Estimated by a model fitted to DFT

Calculations on hafnium monosilicide (210) on a diiron boride (001) substrate with ML-predicted r²SCAN+rVV10 yield a separation work of 4 J/m².
Calculations on nickel germanide (101) on a titanium dioxide (110) (P4_2/mnm) substrate with ML-predicted r²SCAN+rVV10 (remark: this method failed a lab check: work of separation) yield a separation work of 1.1 J/m².